# Properties predicted by machine learning for possibly hypothetical materials (not calculations)

Calculations on amorphous Sb22As9S69 with ML-HSE06 (remark: a learned potential made the glass) yield an estimated gap without tail states of 2.1 eV.

With ML-r2SCAN+D3, we obtain for amorphous Te26Ge16S58 (remark: a learned potential made the glass) an estimated gap without tail states of 1.6 eV.

With ML-HSE06, we obtain for amorphous Si60La22Al18 oxynitride with 31% N (remark: a learned potential made the glass) an estimated gap with tail states of 4.4 eV.

With ML-r²SCAN, we obtain for amorphous La51Si49 oxynitride with 22% N (remark: a learned potential made the glass) an estimated gap with tail states of 3.4 eV.

Calculations on amorphous As34Ga17Se49 with ML-r2SCAN+D3 (remark: a learned potential made the glass) yield an estimated gap without tail states of 1.6 eV.

Calculations on amorphous Si29Sb8Te63 with ML-HSE06 (remark: a learned potential made the glass) yield an estimated gap without tail states of 1.7 eV.

Calculations on amorphous Ge79Mg21 oxide with ML-HSE06 (remark: a learned potential made the glass) yield an estimated gap with tail states of 4.5 eV.

With ML-r²SCAN, we obtain for amorphous Si0.42Sc0.37Ca0.14Al0.07O1.172N0.312 (remark: a learned potential made the glass) an estimated gap with tail states of 3.4 eV.

With ML-r²SCAN, we obtain for amorphous Sr61Sb34Ti5 oxide (remark: a learned potential made the glass) an estimated gap with tail states of 3.2 eV.

Calculations on amorphous Si33Ga5Se33Te29 with ML-r2SCAN+D3 (remark: a learned potential made the glass) yield an estimated gap without tail states of 1.7 eV.

Calculations on amorphous Ge24Te40Se36 with ML-HSE06 (remark: a learned potential made the glass) yield an estimated gap without tail states of 1.7 eV.

Calculations on amorphous Si16Ga9Se75 with ML-HSE06 (remark: a learned potential made the glass) yield an estimated gap without tail states of 2.3 eV.

With ML-HSE06, we obtain for amorphous Ge30Sb12Se58 (remark: a learned potential made the glass) an estimated gap without tail states of 2.0 eV.

With ML-r²SCAN, we obtain for amorphous Ge0.39Al0.34Sc0.27O1.013N0.455 (remark: a learned potential made the glass) an estimated gap with tail states of 3.0 eV.

With ML-r²SCAN, we obtain for amorphous 59.8GeO2-31.5TiO2-8.7La2O3 (mol%) (remark: a learned potential made the glass) an estimated gap with tail states of 3.4 eV.

Calculations on amorphous 63.6Al2O3-23.4Sc2O3-13.1MgO (mol%) with ML-r²SCAN (remark: a learned potential made the glass) yield an estimated gap with tail states of 4.1 eV.

Calculations on amorphous 81SiO2-16.7Ta2O5-2.4Y2O3 (mol%) with ML-r²SCAN (remark: a learned potential made the glass) yield an estimated gap with tail states of 4.1 eV.

With ML-r²SCAN, we obtain for amorphous La0.63Si0.37O1.421N0.176 (remark: a learned potential made the glass) an estimated gap with tail states of 3.6 eV.

With ML-r²SCAN, we obtain for amorphous Si0.66Mg0.28Ti0.06O1.028N0.462 (remark: a learned potential made the glass) an estimated gap with tail states of 2.4 eV.

With ML-HSE06, we obtain for amorphous As30Te40Se30 (remark: a learned potential made the glass) an estimated gap without tail states of 1.6 eV.

With ML-r²SCAN, we obtain for amorphous Si72Ir26Al2 oxide (remark: a learned potential made the glass) an estimated gap with tail states of 3.3 eV.

Calculations on amorphous Ga71La18Sr11 oxynitride with 34% N with ML-HSE06 (remark: a learned potential made the glass) yield an estimated gap with tail states of 3.3 eV.

With ML-HSE06, we obtain for amorphous Ge24As17Se59 (remark: a learned potential made the glass) an estimated gap without tail states of 2.2 eV.

Calculations on amorphous Si0.39Sr0.39Ta0.22O1.106N0.409 with ML-r²SCAN (remark: a learned potential made the glass) yield an estimated gap with tail states of 3.0 eV.

With ML-r²SCAN, we obtain for amorphous Sr0.49Si0.31Y0.2O1.025N0.256 (remark: a learned potential made the glass) an estimated gap with tail states of 2.8 eV.

With ML-r²SCAN, we obtain for amorphous Si80Al10Sc10 oxynitride with 30% N (remark: a learned potential made the glass) an estimated gap with tail states of 3.2 eV.

Calculations on amorphous 58.2SiO2-21.3Al2O3-15.6Sc2O3-5Y2O3 (mol%) with ML-r²SCAN (remark: a learned potential made the glass) yield an estimated gap with tail states of 4.4 eV.

With ML-r²SCAN, we obtain for amorphous Si0.5Sr0.33Ta0.17O1.41N0.23 (remark: a learned potential made the glass) an estimated gap with tail states of 3.3 eV.

Calculations on amorphous 53.7SiO2-32SrO-8.6Y2O3-5.7Ta2O5 (mol%) with ML-HSE06 (remark: a learned potential made the glass) yield an estimated gap with tail states of 5.4 eV.

With ML-HSE06, we obtain for amorphous 55.1TiO2-26.8La2O3-18.1Al2O3 (mol%) (remark: a learned potential made the glass) an estimated gap with tail states of 4.7 eV.

With ML-r²SCAN, we obtain for amorphous Si69Ta27La4 oxide (remark: a learned potential made the glass) an estimated gap with tail states of 4.1 eV.

Calculations on amorphous As13Te87 with ML-r2SCAN+D3 (remark: a learned potential made the glass) yield an estimated gap without tail states of 0.9 eV.